Rough figures, taken from calculations and perturbed at random

Crystal; Space group; System; Method; Remark; Result
zinc-blende GaAs; -; carbon on the arsenic site beside boron substituting for gallium; approximate HSE06; -; charge-neutral pair binding energy -0.69 eV
θ-Al2O3; C2/m; F on the O sublattice immediately neighbouring one Ga atom in place of a host Al atom; approximate HSE06; -; binding energy (positive if they attract) (Fermi level at the conduction band's bottom) 1.77 eV
silicon; -; one Si atom in an interstitial position as a nearest neighbour of Se occupying one Si site; approximate HSE06; Se_Si–Si_i(0) has rearranged away from the named sites; energy released by the reaction Se_Si(0) + Si_i(0) → Se_Si–Si_i(0) 3.46 eV
wurtzite GaN; P63mc; As on N's site next to Li on Ga's site; approximate HSE06; "As_N–Li_Ga(+2) can rearrange into a lower defect; As_N–Li_Ga(+2) has rearranged away from the named sites; As_N–Li_Ga can rearrange into a lower defect"; binding energy of the complex formed via As_N(+1) + Li_Ga(+1) → As_N–Li_Ga(+2) 3.18 eV
monoclinic HfO2; -; Y_Hf substitutional defect next to one Sr atom in place of a host Hf atom; approximate HSE06; -; binding energy of the pair in charge state -3 -0.34 eV
cubic InP; F-43m; nearest-neighbour configuration of the P vacancy and Cd at a site normally held by In; approximate HSE06; -; binding energy at E_F = the valence band's top 1.27 eV
HfZrO4; Pc; La-on-Hf substitution directly beside W at a site normally held by Hf, an ordered alloy; approximate HSE06; "some electrons of La_Hf–W_Hf(-5) may be the host's own; La_Hf–W_Hf(-5) may not be converged; some electrons of W_Hf(-6) may be the host's own; W_Hf(-6) may not be converged; the host may rearrange around W_Hf(-6)"; binding energy at E_F = the conduction band's bottom -0.18 eV
bixbyite In2O3; -; nearest-neighbor pair of the oxygen vacancy and substitutional carbon on the oxygen sublattice; approximate HSE06; the host may rearrange around C_O–v_O(+4); energy released by the reaction C_O(+2) + v_O(+2) → C_O–v_O(+4) -0.63 eV
quartz-type GeO2; -; F_O-V_O complex; approximate HSE06; -; stabilization energy of the pair in F_O(+1) + v_O(0) → F_O–v_O(+1) 0.71 eV
hafnon, HfSiO4; -; Si_Hf-Ti_Hf complex; approximate HSE06; "the host may rearrange around Si_Hf–Ti_Hf(+2); the host may rearrange around Si_Hf(+2)"; pair binding energy (Si_Hf(+2) + Ti_Hf(0) → Si_Hf–Ti_Hf(+2)) 0.9 eV
In0.5Ga0.5As, with In and Ga in alternate (001) planes (the real alloy is mostly random); -; V_As defect paired with the Te_As substitutional defect at nearest-neighbour distance; approximate HSE06; -; energy gain upon Te_As(+1) + v_As(+1) → Te_As–v_As(+2) -0.26 eV
β-Ga2O3; -; complex of a N_O substitution and a Li_i interstitial; approximate HSE06; -; binding energy for all-neutral constituents 2.2 eV